Approximate values from a learned model (not first-principles results)

SbInTe$_2$ (P4$_2$/mbc) / ML-HSE06 / predicted bandgap energy: 0.0 eV
amorphous SiO2/HfO2 with an oxide layer of 75% Pr and 25% Sc / ML-r2SCAN (remark: a learned potential made the glass; this method failed a lab check; the HfO2 is largely crystalline) / V$_{th}$ shift: -0.52 V